Estimates for ideal, clean interfaces

Formula	Functional	Remark	Result
4H SiC(0001)B/orthorhombic Ag<sub>2</sub>SeO<sub>4</sub>(001)	ML-r2SCAN+rVV10	-	work of interfacial separation 2.4 J/m²
P63/mcm Hf5Si3(10-10) on Pna21 MgGeN2(010)	ML-r2SCAN+rVV10	this method failed a lab check: work of separation	work of interfacial separation 3.1 J/m²
Zn(0001) in contact with rock salt-type ZrN(110)	ML-r2SCAN+rVV10	this method has passed no lab check, and failed one on pairs that react	work of separation (WoS) 2.2 J/m²
cubic MnSe(100)/tetragonal BaO<sub>2</sub>(001)	ML-r2SCAN+rVV10	-	work of interfacial separation 1 J/m²
trigonal SrMg<sub>2</sub>Bi<sub>2</sub>(10-11)/hexagonal BeO(11-20)	ML-r2SCAN+rVV10	-	work of interfacial separation 0.5 J/m²
Pb(001) in contact with lithium niobate-type LiTaO<sub>3</sub>(11−20)	ML-r2SCAN+rVV10	this method failed a lab check: a work of adhesion's change between two substrates	work of separation (WoS) 0.4 J/m²
tetragonal AgLaOS(001)/cubic InAs(100)	ML-r2SCAN+rVV10	-	work of interfacial separation 1.6 J/m²
K(110) in contact with CrB-type TaB(111)	ML-r2SCAN+rVV10	this method has passed no lab check, and failed one on pairs that react	work of separation (WoS) 1.1 J/m²